These calculated values have been blurred a little, so none is exact.

Method: approximate HSE; property: pairing energy (neutral defects, positive if bound); structure: the beryllium interstitial paired with phosphorus replacing nitrogen in GaN (remark: the host may rearrange around P_N–Be_i(0)); value: about 0.03 eV.
Our approximate HSE estimate of the pairing energy (neutral defects, positive if bound) for the fluorine interstitial paired with oxygen replacing carbon in 4H-SiC is 4.7 eV.
The pairing energy (neutral defects, positive if bound) that approximate HSE assigns to vanadium replacing silicon paired with a carbon-on-silicon antisite defect in 4H-SiC is about 0.22 eV.
The short answer is that the approximate HSE pairing energy (neutral defects, positive if bound) for C on N's site next to a vacancy of N in wurtzite AlN (P63mc) is about 3.6 eV.
Density functional theory with approximate HSE puts the pairing energy (neutral defects, positive if bound) for Na on Sr's site next to Na on Sr's site in tetragonal SrTiO3 (I4/mcm) (remark: sensitive to the host's soft mode; the perfect host can distort, which the reference lacks; the host may rearrange around Na_Sr–Na_Sr(0)) at 0.7 eV.
For a phosphorus-site vacancy paired with silicon replacing gallium in GaP (remark: Si_Ga–v_P can rearrange into a lower defect; v_P can rearrange into a lower defect), approximate HSE gives the pairing energy (neutral defects, positive if bound) as 1.72 eV.
For a system consisting of fluorine replacing nitrogen paired with fluorine replacing nitrogen in GaN, the approximate HSE pairing energy (neutral defects, positive if bound) is 0.8 eV.
With exchange and correlation described by approximate HSE, the pairing energy (neutral defects, positive if bound) for the oxygen interstitial paired with germanium replacing silicon in 4H-SiC is about -0.7 eV.
The value we adopt for the approximate HSE pairing energy (neutral defects, positive if bound) of Sc on Hf's site next to interstitial Li in monoclinic HfO2 (P21/c) is 5.04 eV.
Q: What is the approximate HSE pairing energy (neutral defects, positive if bound) for chlorine replacing tellurium paired with arsenic replacing tellurium in CdTe? A: 1.51 eV.
